Estimates, from a fitted model

For each compound: ML-estimated Debye θ [K]; ML-estimated compression modulus [GPa]; ML-estimated enthalpy of formation [eV per atom]
Eu2Co2In: 202, 51, -0.25
PdAl2: 356, 120, -0.65
Rh3Si: 368, 250, -0.55
CaLi2Sn2Ge2: 257, 46, -0.40
Co0.1Au0.9: 165, 160, 0.06
CaOs4P3: 311, 210, -0.47
HoCuBi: 229, 71, -0.58
ZrIn2Au2 (Pnma): 193, 110, -0.43